Estimated by a model fitted to DFT

ML-HSE06 predicts that W on Hf's site next to interstitial Cr in monoclinic HfO2 (space group P21/c) has a binding energy E_b (positive if bound) for (W_Hf–Crᵢ)••••• from W_Hf•• + Crᵢ••• of -1.08 eV.

estimated HSE06 predicts that Ba on Si's site next to interstitial C in 4H-SiC (space group P63mc) has a binding energy E_b (positive if bound) for (Ba_Si–Cᵢ)′ from Ba_Si′ + Cᵢ× of 2.08 eV.